We used a machine-learned model to estimate what the named method would give for every value below; these are not calculations or measurements. Some random noise has been added.

The estimated HSE06 defect-pair binding energy for crystalline InGaZnO4, with Ga and Zn ordered in rows containing a single Bi atom replacing Ga and a vacancy on the Ga sublattice as nearest neighbours (remark: all defects neutral) is about 3.7 eV.
The estimated HSE06 functional places the pairwise binding energy for a single Ba atom replacing Ti paired with F substituting for O at nearest-neighbour distance in tetragonal SrTiO3 (remark: all defects neutral) at about 3.8 eV.
The table lists the estimated HSE06 pair binding energy (energy of the isolated neutral defects minus that of the neutral pair) for Sc occupying one Ga site adjacent to the Sc interstitial in Ga2O3 as 0.53 eV.
In estimated HSE06, the neutral binding energy (referenced to the two isolated neutral defects, positive if pairing is favoured) associated with a complex of the Cu interstitial and interstitial B at nearest-neighbour separation in rhombohedral LaAlO3 is 1.17 eV.
We consider interstitial Hf in the first coordination shell of a single Bi atom replacing O in rock-salt MgO, for which the estimated HSE06 pair binding strength (energy by which the neutral pair lies below its separate neutral constituents) is 6.3 eV.
Turning to N at a site normally held by S and the V_Mo defect in adjacent positions in the monolayer MoS2 lattice, the estimated HSE06 pair stabilization energy (energy saved by combining two neutral defects into a neutral complex) amounts to about 1.4 eV.
In this work, the neutral complex binding energy for the H_i defect immediately neighbouring an extra W atom between lattice sites in SnO2 at the estimated HSE06 level is 0.1 eV.
In this work, the binding energy (separated minus paired, all defects neutral) for Co occupying one Ga site in the first coordination shell of S substituting for P in zinc-blende GaP at the estimated HSE06 level is 0.9 eV.
System: substitutional Se on the F site in the first coordination shell of Zr on the Ca sublattice in fluorite CaF2 (remark: all defects neutral); functional: estimated HSE06; defect-pair binding energy: about 5.8 eV.
System: the nearest-neighbour configuration of Co substituting for C and an interstitial Co atom in C (Fd-3m); functional: estimated HSE06; pairing energy (isolated neutral defects minus neutral pair, positive if bound): 5.1 eV.
At the estimated HSE06 level, the pair binding energy (neutral charge states, negative if unbound) for LaAlO3 with an extra Au atom between lattice sites sitting right next to a single H atom replacing O is about 2.3 eV.
Checked the estimated HSE06 defect-pair binding energy (all species neutral, positive for attraction) for a single Cl interstitial paired with the C-on-O substitution at nearest-neighbour distance in orthorhombic Si2N2O and got 3.3 eV.
The neutral-pair binding energy for a single C interstitial next to one F atom in an interstitial position in fluorite CeO2, according to estimated HSE06, is about 1.3 eV.
Estimated HSE06 predicts the association energy (energy released on pairing, with all species neutral) for the nearest-neighbour configuration of an added Na atom on top of the layer and a single O atom replacing Se in monolayer WSe2 to be 1.22 eV.
If you need the neutral-pair binding energy for a single Si atom replacing Ti paired with substitutional Y on the Ti site at nearest-neighbour distance in TiO2 (P42/mnm), estimated HSE06 gives 1.0 eV.
Going by estimated HSE06, the pair binding energy for a single vanadium interstitial and substitutional Cd on the Al site on neighbouring sites in Al2O3 (C2/m) (remark: all defects neutral) should be about 5.9 eV.
In the estimated HSE06 description of the As-on-Zn substitution paired with interstitial Mn at nearest-neighbour distance in wurtzite ZnO, the pair binding strength (energy by which the neutral pair lies below its separate neutral constituents) is 2.8 eV.
